compound  space group  system  theory  remark  result
rhombohedral TiSiGeO₆  R3m, No. 160  -  ML-r²SCAN  -  formation energy from the elements -2.61 eV atom⁻¹
Mg(0001) on Li-ended LiAlO2(101) (γ-LiAlO2 structure)  -  -  ML-r²SCAN+rVV10 with HSE06 band edges  -  electron barrier height 1.74 eV
SrZrO₃/Ba₀.₅Sr₀.₅Zr₀.₂₅Ti₀.₇₅O₃ heterojunction on a (001) KTaO₃ substrate  -  -  an ML model of a dielectric-dependent hybrid + SOC  this method failed a lab check  valence-band offset (SrZrO₃ minus Ba₀.₅Sr₀.₅Zr₀.₂₅Ti₀.₇₅O₃) -0.61 eV
rhombohedral GaHF₄  R3c, No. 161  -  ML-r²SCAN+rVV10  -  estimated bandgap energy 6.57 eV
Ba2Rh4GeSb3  P-4m2  -  ML-r²SCAN  -  shear modulus G 33.0 GPa
trigonal Ba₂CaO₃  P-3m1, No. 164  (21-32) surface plane, from the bulk band edges  ML-HSE  -  ionization energy 3.89 eV
tetragonal Fr₂K₅O₂Br₃  I4/mmm, No. 139  -  ML-r²SCAN+rVV10  -  formation energy from the elements -1.61 eV atom⁻¹
monoclinic CaMnP₂O₇  P2₁/c, No. 14  -  ML-HSE  -  estimated bandgap energy 5.62 eV
CuSeO4  P-1  -  ML-r²SCAN  -  hole effective mass 8.3 m0
Ga₀.₃₁₂₅Al₀.₆₈₇₅Sb/GaSb₀.₃₇₅As₀.₆₂₅ heterojunction on a (001) InAs substrate  -  -  ML-HSE06 + SOC  this method failed a lab check  conduction-band offset (GaAs₀.₆₂₅Sb₀.₃₇₅ minus Al₀.₆₈₇₅Ga₀.₃₁₂₅Sb) -0.96 eV
CsInSiO4  R3  -  ML-PBEsol+U  -  electronic dielectric constant 2.86
orthorhombic MgSb₂Se₄  Pnma, No. 62  (103) surface plane  ML-r²SCAN  -  E_surf 0.23 J m⁻²